Properties predicted by machine learning for possibly hypothetical materials (not calculations).

triclinic CaLa8Sc7O24 (calcium lanthanum scandium oxide) (P-1), (001) surface plane by ML-PBEsol -> surface energy γ 1.08 J/m2
monoclinic Cu3IrO5 (copper iridium oxide) (P21), (001) surface plane by ML-r2SCAN -> surface energy γ 0.99 J/m2
SiPo4GeO12 (Pm), (10-2) surface by ML-r2SCAN -> surface energy γ 0.68 J/m2
Tl2Cu2TiS4 (P42/mcm), (102) surface by ML-r2SCAN -> surface energy γ 0.27 J/m2